A fitted model's guesses for real and hypothetical materials.

We ran ML-r²SCAN on the (011) facet of Ba2CuGeSi2 (Fmmm) and found that its WF is 2.1 eV.